Rough figures, taken from calculations and perturbed at random

At the approximate hybrid DFT (HSE06) level, a complex of oxygen-site carbon and hafnium-site strontium in monoclinic hafnium oxide in P21/c (remark: the host may rearrange around Sr_Hf(0)) shows an association energy (energy cost of separating the pair) for neutral pair from neutral constituents of 5.56 eV.